Estimates for ideal, clean interfaces

Fm-3m Co2FeGa(100) on Im-3m Cr(110); ML-r2SCAN+rVV10; work of separation: 4.02 J/m^2
orthorhombic IrSi(011)/L12 ThRh3(100) junction; ML-r2SCAN+rVV10; work of separation: 4.43 J/m^2
R-3m Sb(0001) on P63/mmc MoTe2(0001); ML-r2SCAN+rVV10 (remark: this method failed a lab check: work of separation); work of separation: 0.28 J/m^2
La(001) deposited on wolframite-structured MgWO4(010); ML-r2SCAN+rVV10 (remark: this method failed a lab check: a work of adhesion's change between two substrates); work of separation: 1.39 J/m^2
Ta(110) deposited on scheelite-structured CaWO4(001); ML-r2SCAN+rVV10 (remark: this method failed a lab check: a work of adhesion's change between two substrates); work of separation: 1.68 J/m^2
rhombohedral Ba2PCl(01-12)/orthorhombic YCuS2(001) junction; ML-r2SCAN+rVV10; work of separation: 0.64 J/m^2
tetragonal LaCuOSe(100)/cubic CaSe(100) junction; ML-r2SCAN+rVV10; work of separation: 0.73 J/m^2
C40 NbGe2(0001)/cubic TiC(100) junction; ML-r2SCAN+rVV10; work of separation: 2.3 J/m^2
trigonal Sb2Te(0001)/tetragonal CoGa3(111) junction; ML-r2SCAN+rVV10; work of separation: 0.97 J/m^2
P63/mmc InSe(0001) on Cmcm CaPtO3(001); ML-r2SCAN+rVV10; work of separation: 0.33 J/m^2
orthorhombic PtF4(100)/orthorhombic BaSiO3(001) junction; ML-r2SCAN+rVV10; work of separation: 0.87 J/m^2
trigonal Ti2O(0001)/kagome CoSn(0001) junction; ML-r2SCAN+rVV10; work of separation: 5.23 J/m^2
F-43m AlAs(100) on Fm-3m BaS(100); ML-r2SCAN+rVV10; work of separation: 0.75 J/m^2
orthorhombic Fe3Al2Si4(021)/monoclinic TaON(11-1) junction; ML-r2SCAN+rVV10 (remark: this method failed a lab check: work of separation); work of separation: 2.2 J/m^2
hexagonal NbB2(11-20)/tetragonal TiGa3(112) junction; ML-r2SCAN+rVV10; work of separation: 3.32 J/m^2
monoclinic SrBi2O4(100)/cubic BP(100) junction; ML-r2SCAN+rVV10; work of separation: 0.86 J/m^2